Estimates from a network trained on simulations for real and hypothetical materials (not calculations)

When tetragonal Au3Ru2Al3Zr24 [P4/mmm, #123] is calculated with ML-DFT (r2SCAN), the plasma frequency is 2.75 eV.
When (TiO2)0.773(Li2O)0.141(Ta2O5)0.086 glass is calculated with ML-r2SCAN+rVV10 (remark: a learned potential made the glass), the density is 4.53 g/cm³.